| formula | space group | functional | remark | result |
|---|---|---|---|---|
| LaPd3/SiGe (100) Schottky junction | - | ML-r²SCAN with HSE06 band edges | this method failed a lab check | Schottky barrier height for electrons 0.63 eV |
| NaYGaSbO6 | Pc, #7 | ML-DFT-HSE06 | - | predicted electronic band gap 4.47 eV |